According to ML-r2SCAN+rVV10, Pnnm PtGe2(010) on I-42m Cu2ZnGeS4(110) (remark: this method failed a lab check) has a W_sep of 1.06 J/m^2.
According to ML-r2SCAN+rVV10, Ta2CO7 (space group C2/m, #12) has an estimated bandgap of 2.84 eV.
At the ML-r2SCAN level, Li2Sr3Sn5 (space group P4/mbm, #127) shows a bulk modulus K of 35.6 GPa.
According to ML-r2SCAN, amorphous Si–Al–O–N (19.6 at.% Si, 18.8 at.% Al, 49.9 at.% O and 11.7 at.% N) (remark: a learned potential made the glass) has a ΔEf of -2.59 eV atom⁻¹.
At the ML model of a dielectric-dependent hybrid + spin-orbit coupling level, the β-(Al0.375Ga0.625)2O3/β-(Al0.625Ga0.375)2O3 heterojunction, (010) orientation, at the in-plane lattice constant of β-AlGaO3 (remark: this method failed a lab check) shows a valence band step from the second layer to the first layer of 0.09 eV.
At the ML model of a learned potential level, amorphous Ge31Si14S43Se12 shows a density ρ of 3.04 g/cm^3.
According to ML-r2SCAN+rVV10, K2HgGeS4 (space group I-42m, #121) (remark: without LO-TO splitting) has a highest Γ-point phonon frequency of 388 cm^-1.
According to ML-r2SCAN+rVV10, PbBi2S4 (space group R-3m) has a mh* of 0.60 m_e.
At the ML-r2SCAN+U level, Lu7Mn6V2Pb3O22 (space group Cm, #8) shows an estimated bandgap of 1.24 eV.
At the ML-r2SCAN level, Nb4VGa3 (space group I4/mcm) shows an estimated bandgap of 0.00 eV.
At the ML-r2SCAN+D3 level, amorphous As29Ge5Se66 (remark: a learned potential made the glass) shows a ΔEf of -0.04 eV atom⁻¹.
At the ML-r2SCAN level, the (010) surface of SrLa31 (space group Pma2, #28) shows a workfunction of 2.85 eV.